Task: estimate the ML-DFT-r2SCAN result for monoclinic Ta2Rh2Pd [#12].
Answer: dielectric loss factor ε″ at 633 nm wavelength 26.5

Q: What does ML-DFT-r2SCAN give for cubic ScCo4Pd [#216]?
A: The dielectric loss factor ε″ at 633 nm wavelength is 20.9.

Task: estimate the ML-DFT-r2SCAN result for La5TiSi2 [Pbam].
Answer: dielectric loss factor ε″ at 633 nm wavelength 21.9

Task: estimate the ML-DFT-r2SCAN result for tetragonal AlZn3Rh8W4 [#75].
Answer: dielectric loss factor ε″ at 633 nm wavelength 29.6

Task: estimate the ML-DFT-r2SCAN result for Mg6C5Pt [Immm].
Answer: dielectric loss factor ε″ at 633 nm wavelength 8.4

Task: estimate the ML-DFT-r2SCAN result for tetragonal Y2GaCu2 [#127].
Answer: dielectric loss factor ε″ at 633 nm wavelength 14.3

Task: estimate the ML-DFT-r2SCAN result for tetragonal AuIn4Sn4 [#139].
Answer: dielectric loss factor ε″ at 633 nm wavelength 24.9

Q: What does ML-DFT-r2SCAN give for tetragonal Ca2Cu7Ti [#115]?
A: The dielectric loss factor ε″ at 633 nm wavelength is 15.0.

Task: estimate the ML-DFT-r2SCAN result for hexagonal MgOs6Ga4 [#187].
Answer: dielectric loss factor ε″ at 633 nm wavelength 25.4

Q: What does ML-r2SCAN+rVV10 give for tetragonal Th4ZrCu3As7 [#88]?
A: The dielectric loss factor ε″ at 633 nm wavelength is 12.2.

Task: estimate the ML-r2SCAN+rVV10 result for orthorhombic Ce3InTe4 [#65].
Answer: dielectric loss factor ε″ at 633 nm wavelength 5.2

Task: estimate the ML-DFT-r2SCAN result for rhombohedral Co3InSiGe2 [#166].
Answer: dielectric loss factor ε″ at 633 nm wavelength 15.9

Task: estimate the ML-DFT-r2SCAN result for MnCr4IrPd6 [C2/m].
Answer: dielectric loss factor ε″ at 633 nm wavelength 25.1

Q: What does ML-DFT-r2SCAN give for tetragonal Lu2Hf5N8 [#139]?
A: The dielectric loss factor ε″ at 633 nm wavelength is 1.6.

Task: estimate the ML-DFT-r2SCAN result for tetragonal Zr2Ag5SnSi2 [#127].
Answer: dielectric loss factor ε″ at 633 nm wavelength 20.8

Task: estimate the ML-DFT-r2SCAN result for Sc4AuGa12 [Im-3m].
Answer: dielectric loss factor ε″ at 633 nm wavelength 30.3

Q: What does ML-DFT-r2SCAN give for monoclinic CaCoZnW2 [#8]?
A: The dielectric loss factor ε″ at 633 nm wavelength is 21.8.

Q: What does ML-DFT-r2SCAN give for monoclinic ScCu2Zn2 [#11]?
A: The dielectric loss factor ε″ at 633 nm wavelength is 18.9.

Q: What does ML-DFT-r2SCAN give for cubic Zn2Fe4Ni2Ge6Rh7 [#229]?
A: The dielectric loss factor ε″ at 633 nm wavelength is 22.5.

Q: What does ML-DFT-r2SCAN give for tetragonal Sr2Ga3Re4Ge [#115]?
A: The dielectric loss factor ε″ at 633 nm wavelength is 21.2.

Task: estimate the ML-DFT-r2SCAN result for tetragonal LaCo4Pd4 [#142].
Answer: dielectric loss factor ε″ at 633 nm wavelength 22.3

Q: What does ML-DFT-r2SCAN give for tetragonal UAgGa2 [#123]?
A: The dielectric loss factor ε″ at 633 nm wavelength is 24.5.

Q: What does ML-DFT-r2SCAN give for Mg7Ag2 [P-3m1]?
A: The dielectric loss factor ε″ at 633 nm wavelength is 17.5.

Q: What does ML-DFT-r2SCAN give for tetragonal RhCuSn [#129]?
A: The dielectric loss factor ε″ at 633 nm wavelength is 18.3.